These calculated values have been blurred a little, so none is exact

## monoclinic HfO2, Lu_Hf-Ti_Hf pair
approximate HSE06 results
transition level above valence band (0/-1): 0.28 eV